formula & space group & theory & estimated band gap [eV] \\
\hline
Al$_{4}$Sc$_{2}$NiO$_{10}$ & P2$_{1}$/c, monoclinic & ML-r²SCAN+U & 3.74 \\
NiNa$_{6}$Si$_{2}$ & P$\bar{3}$m1, trigonal & ML-r2SCAN & 0.00 \\